crystal	symmetry	system	theory	workfunction [eV]
K4Pd3Se2	P-3m1	(10-12)-oriented surface	ML-r2SCAN	2.56